Estimates, from a fitted model

For each compound: ML-estimated atomic volume [Å³]; ML-estimated hardness H [GPa]; ML-estimated heat conductivity [W/(m K)]; ML-estimated energy of formation [eV/atom]; ML-estimated Debye temperature θ_D [K]
SnAuF6: 14.94 2.6 1.8 -1.92 187
AlLi3P2O8: 10.56 6.0 2.7 -2.84 617
GaSc3 (P63/mmc): 21.5 2.9 8 -0.49 348
Co2Al3Si3: 13.49 11 19 -0.39 588
Ca5P3O11.1F1.9H0.025: 12.34 4.6 2.0 -3.39 535
TiBe2Y2O7: 10.87 11 3.4 -3.52 648
LaSn3Pt: 24.7 2.8 20 -0.78 214
TbLi3Sb2: 21.2 2.9 2.3 -0.89 301
BaHFe: 21.6 2.6 2.5 -0.17 182
Ca6C19: 13.77 5.9 29 -0.02 424
GaPt2.4Pd0.6: 14.64 3.2 25 -0.48 265
AuNb3RbCl9: 24.1 2.2 0.9 -1.49 182
SrSi4Ir: 18.03 9 10 -0.53 380
OPdB: 11.17 9 12 -1.20 369
Sn2CaH2Se6: 25.3 1.6 0.9 -0.57 165
K3Na2InTe2O10: 14.61 3.0 2.0 -1.76 358
WEuS4: 24.1 2.0 2.0 -1.20 204
CdK2F4: 17.55 1.0 2.3 -2.77 295
KLuV2O7: 15.44 4.6 2.3 -2.78 325
Li8H4N4PbO2: 9.92 3.0 2.6 -0.86 423
TaK2F6: 15.45 2.4 1.5 -3.30 258
Cs2Li2PtEu4N4O: 20.0 3.8 2.0 -1.13 231
Ce6Ge2PtO9: 16.29 8 2.2 -3.16 348
Au7Ge8Ru9: 15.27 5.3 6.1 -0.09 264
DySc7I12: 33.3 1.6 0.80 -1.33 173
KHNa4O4Cl2: 16.46 1.2 1.2 -1.50 311
ReCs2Br6: 34.3 0.9 0.56 -1.27 114
Pd6Pr6P17: 18.93 7.1 2.8 -0.99 349
BaK2V2O7: 16.72 2.5 1.5 -2.64 290
OsAl3Tm (Pm-3m): 17.18 6.8 15 -0.59 347
Ho4TiS4O4: 17.08 5.7 1.8 -3.03 328
C2H5As3N4SCl4: 16.60 1.0 1.3 -0.18 193